{"compound": "Fe₂Rh₅Si", "space_group": "Pbam, no. 55", "system": "(110) facet", "method": "ML-RPBE", "adsorption energy of C by RPBE [eV]": 1.76}
{"compound": "SnSi7N10", "space_group": "Pc", "system": "neutral N vacancy, N-rich", "method": "ML-r²SCAN", "formation energy [eV]": 4.72}
{"compound": "Al7BN8", "space_group": "Cm", "system": "Ca on Al's site", "method": "ML-HSE06", "remark": "further charges may be stable", "transition level above valence band (+1/0) [eV]": 0.71}
{"compound": "NbNi₃ on a BeTe(001) substrate", "method": "ML-r²SCAN", "interface energy [J/m²]": 1.29}
{"compound": "NdS(100) (Fm3̄m)/PtAs₂(100) (Pa3̄) Schottky contact", "method": "ML-r2SCAN+rVV10 with HSE06 band edges", "remark": "this method failed a lab check; 4f levels left out", "electron barrier [eV]": 0.43}
{"compound": "Sc₆Cd₅Al", "space_group": "Cmmm, no. 65", "system": "(201) facet", "method": "ML-r²SCAN", "work function [eV]": 3.78}
{"compound": "MoSeS2O2", "space_group": "P3m1", "system": "O on S's site, in the growth that favours it most", "method": "ML-r2SCAN+rVV10 with HSE06 band edges", "remark": "further charges may be stable", "formation energy with Fermi level in mid gap [eV]": 0.56}
{"compound": "a-Zr₇₇Ni₂₃", "method": "ML-r²SCAN", "remark": "a learned potential made the glass", "formation energy [eV/atom]": -0.10}
{"compound": "graphite/1L-WS₂", "method": "ML-r2SCAN+rVV10 with HSE06 band edges", "remark": "this method failed a lab check", "electron barrier [eV]": 0.71}
{"compound": "Ca2BiF", "space_group": "P21/c", "system": "interstitial Be, in the growth that favours it most", "method": "ML-r2SCAN+rVV10 with HSE06 band edges", "remark": "further charges may be stable", "formation energy with Fermi level in mid gap [eV]": 2.09}
{"compound": "Ca₆SnGeP₄", "space_group": "R32, no. 155", "system": "P_Sn defect", "method": "ML-r2SCAN with HSE06 band edges", "remark": "further charges may be stable", "transition level above valence band (+1/0) [eV]": 0.80}
{"compound": "GdB2 on AlAs(110)", "method": "ML-r2SCAN with HSE06 band edges", "remark": "this method failed a lab check; 4f levels left out", "electron barrier [eV]": 0.78}